These calculated values have been blurred a little, so none is exact

Compound, Symmetry, Case, Theory, Result
wurtzite gallium(III) nitride, "P6₃mc, no. 186", "migration of the calcium interstitial, +2 charge state", approximate r²SCAN, migration barrier in the (0 0 1) plane 1.19 eV
YF3, Pnma, "Ti migration by the interstitial mechanism, orthorhombic, charge +4", approximate HSE, migration barrier E_m in the [0 1 0] direction 1.54 eV